compound; symmetry; method; remark; maximum zone-center phonon frequency (no LO-TO splitting) [cm-1]
ThSiO4; P21/c; ML-r2SCAN+rVV10; without LO-TO splitting; 999
Cs₃ErTl₃AgSe₈; P2; ML-r2SCANh; without LO-TO splitting; 215
Gd₂WO₆; P2₁2₁2₁; ML-r2SCAN+U; without LO-TO splitting; 855
MnF2; Pa-3; ML-r²SCAN; without LO-TO splitting; 423
Ge(SH)₂S; P6₃/mmc; ML-r²SCAN; without LO-TO splitting; 2358
Cr₅As₄; I4/m; ML-r²SCAN; without LO-TO splitting; 281
Ra₃(AsO₄)₂; R3c; ML-r2SCAN+rVV10; without LO-TO splitting; 846
Ba6ScGe4N9; Cc; ML-r²SCAN; without LO-TO splitting; 748